Surrogate-model predictions

| Formula | Symmetry | System | Theory | Result |
|---|---|---|---|---|
| HfO2 | Pca21 | Zr on Hf's site next to interstitial K | ML-HSE06 | binding energy (positive if they attract) (Zr_Hf(0) + K_i(+1) → Zr_Hf–K_i(+1)) 0.05 eV |
| beta-gallium oxide | C2/m | O interstitial neighboring S replacing O (Oᵢ–S_O) | ML-estimated HSE06 | binding energy (positive if they attract) (S_O(+2) + O_i(0) → S_O–O_i(+2)) 2.15 eV |